Cu2MgSnTe4 (I-42m), (100) surface | ML-RPBE | E_ads(H) from RPBE 0.31 eV
monoclinic MgTi2Zn2Co3Ni4 (C2, monoclinic), (100) surface | an ML model of the study of adsorption in HSE06 (starting from r²SCAN's structures) | adsorption energy E_ads of S at the HSE06 level -2.76 eV
triclinic CuAl3O6 (P-1, triclinic), (10-1) surface | ML-r²SCAN | ΔE_NH3* (r2SCAN) -1.75 eV
CuAsTe (P213), (100) surface | ML-RPBE | E_ads(H) from RPBE 0.29 eV
tetragonal ScHf4In5 (P4/mmm, tetragonal), (110) surface | ML-RPBE | RPBE-calculated adsorption energy E_ads for OH -1.53 eV
orthorhombic La2CrC3 (Immm, orthorhombic), (010) surface | an ML model of the study of adsorption in HSE06 (starting from r²SCAN's structures) | adsorption energy E_ads of H at the HSE06 level -0.84 eV
tetragonal ThPd2Si2 (I4/mmm, tetragonal), (103) surface | ML-RPBE | E_ads(H) from RPBE -0.22 eV
trigonal Pt2Ga2Ir (P-3m1, trigonal), (01-11) surface | ML-RPBE | E_ads(H) from RPBE -0.32 eV